Machine-learning estimates, not calculations

Ru₅Si₃(110) [Pbam]/YScO₃(100) [Pnma] junction by ML-predicted r2SCAN+rVV10 (remark: this method failed a lab check: work of separation) -> work per unit area to separate the interface into two free surfaces 1.64 J m-2
Zr₃Te(110) [I4̄]/ScSe(100) [Fm3̄m] junction by ML-predicted r2SCAN+rVV10 -> work per unit area to separate the interface into two free surfaces 1.98 J m-2
Pmmn Cu3Ge(001) on R-3m GaGeTe(0001) by ML-predicted r2SCAN+rVV10 (remark: this method failed a lab check: work of separation) -> work per unit area to separate the interface into two free surfaces 0.54 J m-2
Fm-3m Cu(111) on Fm-3m Ir2P(111) by ML-predicted r2SCAN+rVV10 -> work per unit area to separate the interface into two free surfaces 3.23 J m-2
TaGe₂(101̄1) [P6₂22]/KYS₂(0001) [R3̄m] junction by ML-predicted r2SCAN+rVV10 (remark: this method failed a lab check: work of separation) -> work per unit area to separate the interface into two free surfaces 0.35 J m-2
P4/mmm PdHg(101) on I41/amd HfSiO4(100) by ML-predicted r2SCAN+rVV10 (remark: this method failed a lab check: work of separation) -> work per unit area to separate the interface into two free surfaces 0.58 J m-2
Sc(0001)/B-terminated CuAl2-type Mo₂B(001) by ML-predicted r2SCAN+rVV10 (remark: this method has passed no lab check, and failed one on pairs that react) -> reversible work per unit area to separate the interface into two free surfaces 4.2 J m-2
Cmcm NbB(001) on P4/nmm AcOCl(001) by ML-predicted r2SCAN+rVV10 (remark: this method failed a lab check: work of separation) -> work per unit area to separate the interface into two free surfaces 0.88 J m-2
P42/mnm TiO2(110) on R-3m RbLuO2(0001) by ML-predicted r2SCAN+rVV10 -> work per unit area to separate the interface into two free surfaces 0.58 J m-2
Be(0001)/orthorhombic perovskite-type SrSnO₃(001) by ML-predicted r2SCAN+rVV10 (remark: this method failed a lab check: a work of adhesion's change between two substrates) -> reversible work per unit area to separate the interface into two free surfaces 2.29 J m-2
R3m NiS(11-20) on P4/mmm NbRu(111) by ML-predicted r2SCAN+rVV10 -> work per unit area to separate the interface into two free surfaces 3.37 J m-2
NiB(111) [Cmcm]/CuAl(101̄) [C2/m] junction by ML-predicted r2SCAN+rVV10 -> work per unit area to separate the interface into two free surfaces 2.62 J m-2
Fm-3m Ag(110) on I-42d CuAlTe2(110) by ML-predicted r2SCAN+rVV10 (remark: this method failed a lab check: work of separation) -> work per unit area to separate the interface into two free surfaces 0.95 J m-2
Ti₃Al(101̄0) [P6₃/mmc]/Lu(0001) [P6₃/mmc] junction by ML-predicted r2SCAN+rVV10 -> work per unit area to separate the interface into two free surfaces 3.18 J m-2
Rh(001)/rhombohedral MoB2-type MoB₂(101̄4) by ML-predicted r2SCAN+rVV10 (remark: this method has passed no lab check, and failed one on pairs that react) -> reversible work per unit area to separate the interface into two free surfaces 4.49 J m-2
P-3m1 HfTe2(0001) on P6/mmm LaZn5(10-10) by ML-predicted r2SCAN+rVV10 -> work per unit area to separate the interface into two free surfaces 1.14 J m-2
Fe(110) on YSi(111) (CrB structure) by ML-predicted r2SCAN+rVV10 (remark: this method has passed no lab check, and failed one on pairs that react) -> reversible work per unit area to separate the interface into two free surfaces 3.13 J m-2
Pd(111)/CuAl2-type Ni₂B(101) by ML-predicted r2SCAN+rVV10 (remark: this method has passed no lab check, and failed one on pairs that react) -> reversible work per unit area to separate the interface into two free surfaces 4.15 J m-2
ZrSi₂(021) [Cmcm]/TlInTe₂(100) [I4/mcm] junction by ML-predicted r2SCAN+rVV10 (remark: this method failed a lab check: work of separation) -> work per unit area to separate the interface into two free surfaces 0.69 J m-2
F-43m AgI(100) on P-4m2 InGaSb2(001) [zincblende (100)] by ML-predicted r2SCAN+rVV10 -> work per unit area to separate the interface into two free surfaces 0.76 J m-2
MgAg(111) [Pm3̄m]/LaCuOSe(102) [P4/nmm] junction by ML-predicted r2SCAN+rVV10 (remark: this method failed a lab check: work of separation) -> work per unit area to separate the interface into two free surfaces 1.07 J m-2
PbTiO₃(100) [P4mm]/Bi₂OS₂(001) [P4/nmm] junction by ML-predicted r2SCAN+rVV10 -> work per unit area to separate the interface into two free surfaces 1.21 J m-2
Pd(001) on Nb2O5(111) (B-type pentoxide structure) by ML-predicted r2SCAN+rVV10 (remark: this method failed a lab check: a work of adhesion's change between two substrates) -> reversible work per unit area to separate the interface into two free surfaces 1.13 J m-2
ThNi₂(0001) [P6/mmm]/ScNi₂(111) [Fd3̄m] junction by ML-predicted r2SCAN+rVV10 -> work per unit area to separate the interface into two free surfaces 3.94 J m-2
Sr₂TiO₄(001) [I4/mmm]/PaOBr₃(101̄) [C2/m] junction by ML-predicted r2SCAN+rVV10 -> work per unit area to separate the interface into two free surfaces 0.27 J m-2
P41212 Ti5Si4(101) on Pm-3m TmIn3(110) by ML-predicted r2SCAN+rVV10 -> work per unit area to separate the interface into two free surfaces 2.41 J m-2
I41/amd LuVO4(100) on Cmc21 Ag2GeS3(110) by ML-predicted r2SCAN+rVV10 -> work per unit area to separate the interface into two free surfaces 0.59 J m-2
PtGe₂(110) [Pnnm]/MgPd(100) [Pm3̄m] junction by ML-predicted r2SCAN+rVV10 -> work per unit area to separate the interface into two free surfaces 2.74 J m-2
YSi₂(101̄0) [P6/mmm]/PbS(110) [Fm3̄m] junction by ML-predicted r2SCAN+rVV10 (remark: this method failed a lab check: work of separation) -> work per unit area to separate the interface into two free surfaces 0.74 J m-2
Co₂MnSn(110) [Fm3̄m]/BaZnOS(110) [Cmcm] junction by ML-predicted r2SCAN+rVV10 (remark: this method failed a lab check: work of separation) -> work per unit area to separate the interface into two free surfaces 1.63 J m-2
Pm-3m MgAg(110) on P63/mmc Ti2AlN(0001) by ML-predicted r2SCAN+rVV10 -> work per unit area to separate the interface into two free surfaces 3.1 J m-2
ScAl₃(110) [Pm3̄m]/InF₃(011̄2) [R3̄c] junction by ML-predicted r2SCAN+rVV10 (remark: this method failed a lab check: work of separation) -> work per unit area to separate the interface into two free surfaces 1.93 J m-2